Machine-learning estimates, not calculations

hexagonal BaAg5(0001)/rhombohedral CdCl2(0001) interface | ML-estimated r2SCAN+rVV10 (remark: this method failed a lab check: work of separation) | work of separation per unit area: 0.46 J/m2
cubic KMgF3(110)/orthorhombic Bi2SiO5(110) interface | ML-estimated r2SCAN+rVV10 | work of separation per unit area: 0.67 J/m2
C(110) (diamond type)–Ni(111) interface | ML-estimated r2SCAN+rVV10 (remark: this method failed its lab check) | interface separation energy: 4.65 J/m2
orthorhombic ZrGe2(010)/hexagonal PtSn(10-11) interface | ML-estimated r2SCAN+rVV10 | work of separation per unit area: 2.57 J/m2